Rough figures, taken from calculations and perturbed at random

wurtzite GaN, Si on the Ga sublattice adjacent to the F interstitial
functional: approximate HSE06
remark: F_i can rearrange into a lower defect
pair binding energy at total charge 0: 0.57 eV

β-Ga2O3, Be_Ga-Ti_Ga pair
functional: approximate HSE06
binding energy (attraction positive) for Be_Ga(-1) + Ti_Ga(+1) → Be_Ga–Ti_Ga(0): 0.47 eV